## ScPt3 on ZnSe(001)
ML-r2SCAN with HSE06 band edges results
remark: this method failed a lab check
electron barrier: 0.99 eV

## CaNiTi2O6 [C2/c, monoclinic]
ML-r2SCAN+U results
hole mass: 6.7 m_e